Estimated by a model fitted to DFT

film of Tl(0001) on La$_2$SiO$_5$(100) by estimated r2SCAN+rVV10 (remark: this method failed a lab check: a work of adhesion's change between two substrates) => work of separation W$_{sep}$ 0.59 J m-2
W(100) (Im$\bar{3}$m) on AgInTe$_2$(110) (I$\bar{4}$2d) by estimated r2SCAN+rVV10 (remark: this method failed a lab check: work of separation) => work of separation W$_{sep}$ 2.59 J m-2
Fm-3m ScS(100) on R-3m Bi2Se3(0001) by estimated r2SCAN+rVV10 (remark: this method failed a lab check: work of separation) => work of separation W$_{sep}$ 0.7 J m-2
ZnSe(110) (F$\bar{4}$3m) on Cu$_2$CdSnTe$_4$(101) (I$\bar{4}$2m) by estimated r2SCAN+rVV10 => work of separation W$_{sep}$ 0.29 J m-2
I4/mcm Mo5Si3(100) on P6/mmm YCo5(10-10) by estimated r2SCAN+rVV10 => work of separation W$_{sep}$ 4.42 J m-2
Fm-3m LiBr(110) on Cmcm SnSe(010) by estimated r2SCAN+rVV10 => work of separation W$_{sep}$ 0.27 J m-2
Cmcm YGe(111) on Pm-3m LaSn3(110) by estimated r2SCAN+rVV10 => work of separation W$_{sep}$ 1.49 J m-2
P-6m2 LiPd(0001) on Fm-3m ZrO2(110) by estimated r2SCAN+rVV10 (remark: this method failed a lab check: work of separation) => work of separation W$_{sep}$ 1.48 J m-2
P6/mmm HfB2(10-11) on Pm-3m LaZn(110) by estimated r2SCAN+rVV10 => work of separation W$_{sep}$ 2.81 J m-2
PdHg(101) (P4/mmm) on TiAl$_3$(112) (I4/mmm) by estimated r2SCAN+rVV10 => work of separation W$_{sep}$ 2.81 J m-2
Ta$_5$Si$_3$(110) (I4/mcm) on Mo$_2$C(010) (Pbcn) by estimated r2SCAN+rVV10 => work of separation W$_{sep}$ 5.8 J m-2
PmPo(100) (Fm$\bar{3}$m) on TaN(10$\bar{1}$0) (P$\bar{6}$m2) by estimated r2SCAN+rVV10 => work of separation W$_{sep}$ 1.5 J m-2
Na(100) (Im$\bar{3}$m) on BaNb$_4$O$_6$(100) (P4/mmm) by estimated r2SCAN+rVV10 => work of separation W$_{sep}$ 0.82 J m-2
Sr$_2$Ta$_2$O$_7$(010) (Cmcm) on CaZrO$_3$(001) (Pnma) by estimated r2SCAN+rVV10 => work of separation W$_{sep}$ 1.15 J m-2
HfH$_2$(112) (I4/mmm) on Hf(10$\bar{1}$1) (P6$_3$/mmc) by estimated r2SCAN+rVV10 => work of separation W$_{sep}$ 2.95 J m-2
Pnnm CrB4(100) on F-43m BeTe(110) by estimated r2SCAN+rVV10 (remark: this method failed a lab check: work of separation) => work of separation W$_{sep}$ 1.89 J m-2
Cs(110) (Im$\bar{3}$m) on TiN(100) (Fm$\bar{3}$m) by estimated r2SCAN+rVV10 => work of separation W$_{sep}$ 0.34 J m-2
Au(110) (Fm$\bar{3}$m) on ThRh$_3$(100) (Pm$\bar{3}$m) by estimated r2SCAN+rVV10 => work of separation W$_{sep}$ 2.94 J m-2
Fm-3m RbBr(100) on R-3m Ba3V2O8(01-12) by estimated r2SCAN+rVV10 => work of separation W$_{sep}$ 0.36 J m-2
K$_2$SO$_4$(001) (Pnma) on NaI(100) (Fm$\bar{3}$m) by estimated r2SCAN+rVV10 => work of separation W$_{sep}$ 0.24 J m-2
P63/mmc CrSb(0001) on Fm-3m Pt(111) by estimated r2SCAN+rVV10 => work of separation W$_{sep}$ 3.96 J m-2
Pnma PdSi(101) on Fd-3m TiW(110) [bcc (110)] by estimated r2SCAN+rVV10 => work of separation W$_{sep}$ 3.63 J m-2
R-3m NaInSe2(10-14) on F-43m Li2AgSb(110) by estimated r2SCAN+rVV10 => work of separation W$_{sep}$ 0.62 J m-2
Cmcm YSi(001) on P-3m1 Mg3Sb2(0001) by estimated r2SCAN+rVV10 (remark: this method failed a lab check: work of separation) => work of separation W$_{sep}$ 1.33 J m-2
Mo$_3$B$_2$(201) (P4/mbm) on SrBiO$_3$(010) (P2$_1$/c) by estimated r2SCAN+rVV10 (remark: this method failed a lab check: work of separation) => work of separation W$_{sep}$ 3.22 J m-2
LaRu$_2$(100) (Fd$\bar{3}$m) on IrGe(011) (Pnma) by estimated r2SCAN+rVV10 => work of separation W$_{sep}$ 3.38 J m-2
Zr$_5$Si$_3$(0001) (P6$_3$/mcm) on Ir(111) (Fm$\bar{3}$m) by estimated r2SCAN+rVV10 => work of separation W$_{sep}$ 4.92 J m-2
AuSn$_4$(001) (Ccce) on Ti$_3$InN(111) (Pm$\bar{3}$m) by estimated r2SCAN+rVV10 => work of separation W$_{sep}$ 2.33 J m-2
Fm-3m Pt(100) on Cmcm ScSi(001) by estimated r2SCAN+rVV10 => work of separation W$_{sep}$ 4.91 J m-2
Pm-3n Nb3Au(100) on Fm-3m Au(100) by estimated r2SCAN+rVV10 => work of separation W$_{sep}$ 3.7 J m-2
C2/m Nb2Se(100) on Fm-3m Rh(111) by estimated r2SCAN+rVV10 => work of separation W$_{sep}$ 3.38 J m-2
Fe(110) on YAlO3(100) (orthorhombic perovskite structure) by estimated r2SCAN+rVV10 (remark: this method failed a lab check: a work of adhesion's change between two substrates) => work of separation W$_{sep}$ 1.75 J m-2